A: LiH7C5Br2O4 has an ML-estimated average atomic volume of 12.0 Å³ per atom.